A fitted model's guesses for possibly hypothetical materials:

Q: What does an ML model of a learned potential give for amorphous Si56Sc33Mg11 oxide?
A: The ρ_mass is 2.78 g/cc.